| Compound | Theory | Remark | Unrelaxed W$_{sep}$ [J/m^2] |
|---|---|---|---|
| HfAu on amorphous HfSiO4 | ML-r²SCAN | a learned potential made the glass | 2.00 |
| SiO$_2$/largely disordered MoTl interface | ML-r²SCAN | a learned potential made the glass | 0.28 |
| crystalline ZrNb on amorphous ZrO2 | ML-r²SCAN | a learned potential made the glass | 3.96 |
| HfO$_2$/FeNi interface | ML-r²SCAN | a learned potential made the glass | 2.00 |